Machine-learning estimates, not calculations

Al(110)/ScNi2(110) interface by ML-r²SCAN+rVV10 → separation work 4.35 J m⁻²
Gd2BiO2(101)/Ni(100) interface by ML-r²SCAN+rVV10 → separation work 2 J m⁻²